Crystal  Space group  Functional  Unscreened plasma frequency [eV]
SrLaMg3  Cmcm, no. 63  ML-r2SCAN  2.64
YMg3Ga2  C2/m, no. 12  ML-r2SCAN  3.54
Ta3Mn5Nb2Al10  C2/c  ML-r2SCAN  1.95
Ca2LaAu3  P4/mmm, no. 123  ML-r2SCAN  5.13